Output of a DFT surrogate for real and hypothetical materials

Mg2BrCl3 [R-3m], Zn-for-Mg substitution; ML-hybrid DFT (HSE06) (remark: further charges may be stable); transition level ε(+/0) measured from the VBM 0.6 eV
La6Si2Te12Pb [P-3m1], La diffusing interstitially, path: the easiest; ML-r2SCAN on a learned potential's paths; migration energy ΔEm 1.3 eV